ML-HSE06 gives an interstitial hydrogen atom in tetragonal ErBi2O4Cl in P4/mmm (remark: further charges may be stable; 4f levels left out) a donor level (1+/0) above Ev of 2.46 eV. ML-r²SCAN predicts that the (10-1) surface of AgRhS4 in P2/m has a specific surface energy of 0.42 J m-2. ML-r2SCAN+rVV10 predicts that the orthorhombic Cu3VTe2Se2 (1 1 0) surface in Cmm2 has an ionization energy of 4.45 eV. ML-r²SCAN gives a neutral nitrogen vacancy defect in cubic InZr7N8 in Fm-3m (under nitrogen-rich conditions) a defect formation enthalpy ΔHf of 2.46 eV. ML-r2SCAN+rVV10 predicts that non-crystalline Ge16Sb4Te80 (remark: a learned potential made the glass) has a volumetric mass density of 5.54 g/cc. ML-r²SCAN gives Ta3Sn on amorphous HfO2 (remark: a learned potential made the glass; this method failed a lab check) a metal gate effective work function of 4.02 eV. ML-PBEsol gives monoclinic Ti3Zn4Al2 in C2/m a resistivity ρ at 300 K of 35.1 uOhm cm. ML-r²SCAN predicts that orthorhombic Hf6C4P in Cmcm has a G of 146 GPa. ML-HSE06 + SOC predicts that the AlSbP (P content 31.25%)/InGaAs (In content 12.5%) interface on GaAs(001) (remark: this method failed a lab check) has a conduction band offset ΔEc (positive if lower in the first layer) of -0.09 eV. ML-r2SCAN+rVV10 with HSE06 band edges predicts that a NdSb(100) [Fm-3m] contact to PbS(100) [Fm-3m] (remark: this method failed a lab check; 4f levels left out) has an Ec − EF at the interface of -0.13 eV. ML-r2SCAN+rVV10 predicts that non-crystalline Mo89N6O5 (3.057 g/cc) (remark: a learned potential made the glass) has a ΔEf of 0.37 eV per atom. ML-r²SCAN predicts that orthorhombic Ba2Pa2ReO9 in Fmmm has a G of 66 GPa. ML-r²SCAN predicts that amorphous Zr36Zn31Sn17Hf16 oxide (remark: a learned potential made the glass) has a static dielectric constant ε0 of 18.7. ML-r²SCAN predicts that rhombohedral AlSbO3 in R3m has an electron effective mass m* of 0.48 m₀. ML-r2SCAN with HSE06 band edges predicts that Ge on As's site in Sr2Zn2As3 in C2/m (in the growth that favours it most) (remark: further charges may be stable) has a defect formation energy at mid-gap of 1.05 eV. ML-r2SCAN with HSE06's shift predicts that non-crystalline Ge20Si60Te20 (remark: a learned potential made the glass; this method failed a lab check) has a predicted Tauc gap energy ET of 0.84 eV. an ML model of a learned potential gives non-crystalline 55.1SiO2·26.1Al2O3·18.8Y2O3 a volumetric mass density of 3.29 g/cc. ML-HSE06 predicts that triclinic CoGaSn in P1 has a predicted bandgap energy of 0.00 eV. ML-r2SCAN+D4 predicts that the triclinic As2P2Se5O5 (0 1 0) surface in P-1 has a specific surface energy of 0.15 J m-2. an ML model of the study of adsorption in HSE06 (starting from r2SCAN's structures) predicts that the (010) surface of Ho4PtSi3 in Pmm2 has a ΔE_ads(CO) at the HSE06 level of -1.60 eV. ML-r²SCAN predicts that the orthorhombic LaSeBi (1 1 1) surface in Pnma has an ionization energy of 4.04 eV. ML-HSE06 predicts that ruthenium at the niobium position in cubic Au3NbTe4 in P-43m (remark: further charges may be stable) has an acceptor ionization energy (0/1-) of 0.53 eV. ML-r2SCAN+rVV10 predicts that the TiSi2(111) [Fddd]/HfIr3(110) [Pm-3m] interface (remark: this method failed a lab check) has a separation work of 5.19 J m-2. ML-r2SCAN with HSE06 band edges gives Be on Ge's site in GeTe in F-43m (remark: further charges may be stable) an acceptor ionization energy (0/1-) of 0.32 eV. ML-r²SCAN gives Hf8ZnNi7Ru14Au2 in C2/m a predicted bandgap energy of 0.00 eV. ML-r²SCAN gives the tetragonal SrCoRuP2 (1 0 1) surface in I-4m2 a work function of 4.32 eV. ML-r²SCAN predicts that orthorhombic Rh2InSb in Pmn2_1 has a predicted bandgap energy of 0.00 eV. ML-r2SCAN+D3 predicts that amorphous Sb24Ge18Si17Te41 (remark: a learned potential made the glass) has a predicted electronic band gap ignoring tail states of 1.05 eV. ML-r2SCAN+U gives orthorhombic Sr4CoNbO8 in Ccce (remark: without LO-TO splitting) a highest Γ-point phonon frequency of 820 cm⁻¹. an ML model of the study of adsorption in HSE06 (starting from r2SCAN's structures) predicts that a (1 0 0)-oriented surface of orthorhombic Bi2O2(SO3) in Aem2 has a ΔE_ads(OH) at the HSE06 level of 1.83 eV. ML-HSE06 gives the monoclinic Y2PdIrO6 (3 1 -1) surface in C2/m (from the bulk band edges) an ionization energy of 5.73 eV. ML-r2SCAN+rVV10 with HSE06 band edges predicts that a Sb2Te(0001) [P-3m1] contact to P(100) [Fd-3m] (remark: this method failed a lab check) has an Ec − EF at the interface of 0.65 eV.